Estimates for ideal, clean interfaces

Q: What does estimated r2SCAN+rVV10 give for tetragonal V$_{3}$B$_{2}$(100) with an antiperovskite Ti$_{3}$AlN(100) overlayer?
A: The W$_{sep}$ is 4.53 J/m^2.

Task: estimate the estimated r2SCAN+rVV10 result for rhombohedral AgScO$_{2}$(01$\bar{1}$2) with a tetragonal Nb$_{5}$Se$_{4}$(110) overlayer (remark: this method failed a lab check: work of separation).
Answer: W$_{sep}$ 0.78 J/m^2

Task: estimate the estimated r2SCAN+rVV10 result for rhombohedral Zr$_{3}$O(0001) with a hexagonal PdTe(0001) overlayer.
Answer: W$_{sep}$ 3.47 J/m^2

Task: estimate the estimated r2SCAN+rVV10 result for hexagonal MoS$_{2}$(0001) with a hexagonal CdS(0001)A overlayer.
Answer: W$_{sep}$ 0.28 J/m^2

Task: estimate the estimated r2SCAN+rVV10 result for trigonal TiTe$_{2}$(0001) with an α2-Ti$_{3}$Al(0001) overlayer.
Answer: W$_{sep}$ 1.72 J/m^2

Task: estimate the estimated r2SCAN+rVV10 result for delafossite PtCoO$_{2}$(0001) with a NaTl-type LiGa(111) overlayer.
Answer: W$_{sep}$ 3.95 J/m^2

Task: estimate the estimated r2SCAN+rVV10 result for cubic ThN(100) with a cubic TaIr$_{3}$(100) overlayer.
Answer: W$_{sep}$ 3.54 J/m^2

Task: estimate the estimated r2SCAN+rVV10 result for monoclinic SrAl$_{4}$O$_{7}$(110) with a marcasite-type CuSe$_{2}$(010) overlayer (remark: this method failed a lab check: work of separation).
Answer: W$_{sep}$ 0.66 J/m^2

Q: What does estimated r2SCAN+rVV10 give for orthorhombic Y$_{3}$Ge$_{5}$(001) with a hexagonal WC(10$\bar{1}$0) overlayer?
A: The W$_{sep}$ is 2.93 J/m^2.

Task: estimate the estimated r2SCAN+rVV10 result for Cmcm NbB(010) on Pnma Ca2GeO4(100) (remark: this method failed a lab check: work of separation).
Answer: W$_{sep}$ 1.32 J/m^2

Q: What does estimated r2SCAN+rVV10 give for a Co(0001)/Al-terminated aluminium diboride-structured AlB$_{2}$(0001) stack (remark: this method has passed no lab check, and failed one on pairs that react)?
A: The W$_{sep}$ is 4.36 J/m^2.

Q: What does estimated r2SCAN+rVV10 give for tetragonal InBi(102) with a hexagonal Mg(0001) overlayer?
A: The W$_{sep}$ is 0.8 J/m^2.

Q: What does estimated r2SCAN+rVV10 give for a La(001)/SrO-terminated cubic perovskite-structured SrTiO$_{3}$(001) stack (remark: this method failed a lab check: a work of adhesion's change between two substrates)?
A: The W$_{sep}$ is 1.07 J/m^2.

Task: estimate the estimated r2SCAN+rVV10 result for cubic KMgF$_{3}$(100) with a cubic CdF$_{2}$(111) overlayer.
Answer: W$_{sep}$ 0.63 J/m^2

Q: What does estimated r2SCAN+rVV10 give for TiO$_{2}$(110) (P4$_{2}$/mnm) with a monoclinic Lu$_{2}$SiO$_{5}$(10$\bar{1}$) overlayer?
A: The W$_{sep}$ is 1.02 J/m^2.

Task: estimate the estimated r2SCAN+rVV10 result for cubic LaRu$_{2}$(111) with a cubic LaPt$_{2}$(111) overlayer.
Answer: W$_{sep}$ 3.24 J/m^2

Q: What does estimated r2SCAN+rVV10 give for cubic SrTl(110) with a hexagonal MnAs(10$\bar{1}$0) overlayer?
A: The W$_{sep}$ is 1.27 J/m^2.

Q: What does estimated r2SCAN+rVV10 give for rhombohedral MgAl$_{2}$Se$_{4}$(0001) with a cubic LaMg(100) overlayer (remark: this method failed a lab check: work of separation)?
A: The W$_{sep}$ is 0.66 J/m^2.

Q: What does estimated r2SCAN+rVV10 give for cubic LaNi$_{2}$(100) with an orthorhombic Ti$_{6}$Ge$_{5}$(010) overlayer?
A: The W$_{sep}$ is 2.78 J/m^2.